In<sub>3</sub>PO<sub>7</sub> (space group C222<sub>1</sub>, #20) by ML-r²SCAN → estimated volume deformation potential of the minimum direct band gap -7.93 eV
C7H10Al3FCuO12Sb3 (space group P-1) by ML-r2SCAN+rVV10 → estimated volume deformation potential of the minimum direct band gap 1.97 eV
Y<sub>16</sub>BiMo<sub>15</sub>O<sub>48</sub> (yttrium bismuth molybdenum oxide) (space group P-1, #2) by ML-r2SCAN+U → estimated volume deformation potential of the minimum direct band gap 0.60 eV
Pb<sub>3</sub>I<sub>2</sub>O<sub>6</sub>Br<sub>4</sub> (space group C2/c, #15) by ML-r²SCAN → estimated volume deformation potential of the minimum direct band gap 1.95 eV
Ca5S3O14 (space group Pca21) by ML-r²SCAN → estimated volume deformation potential of the minimum direct band gap -3.71 eV
Be<sub>3</sub>MoO<sub>6</sub> (beryllium molybdenum oxide) (space group R3, #146) by ML-r²SCAN → estimated volume deformation potential of the minimum direct band gap -1.24 eV
Cu2WS4 (space group P2221) by ML-r2SCAN+rVV10 → estimated volume deformation potential of the minimum direct band gap 0.88 eV
TlRuF<sub>6</sub> (thallium ruthenium fluoride) (space group Cm, #8) by ML-r²SCAN → estimated volume deformation potential of the minimum direct band gap 1.02 eV
BaCaNa<sub>2</sub>P<sub>2</sub> (barium calcium sodium phosphide) (space group P-3m1, #164) by ML-r²SCAN → estimated volume deformation potential of the minimum direct band gap 0.81 eV
Li<sub>5</sub>CuO<sub>3</sub> (lithium copper oxide) (space group Cccm, #66) by ML-r²SCAN → estimated volume deformation potential of the minimum direct band gap -0.92 eV
chalcopyrite-type LiPN<sub>2</sub> by ML-r²SCAN → estimated volume deformation potential of the minimum direct band gap 1.06 eV
H<sub>14</sub>C<sub>25</sub>N<sub>4</sub>F<sub>8</sub> (space group C222, #21) by ML-r2SCAN+rVV10 → estimated volume deformation potential of the minimum direct band gap 0.48 eV
RhOI (space group Pmmn, #59) by ML-r2SCAN+rVV10 → estimated volume deformation potential of the minimum direct band gap 0.20 eV
InSiTe3 (space group P-31m) by ML-r2SCAN+rVV10 → estimated volume deformation potential of the minimum direct band gap 1.85 eV
NaAgBi5HS12 (space group P-1) by ML-r2SCAN+rVV10 → estimated volume deformation potential of the minimum direct band gap 1.20 eV